Within ML-DFT (r2SCAN), SrCo2GaGe [P4/nmm] is found to have an E_form of -0.22 eV/atom.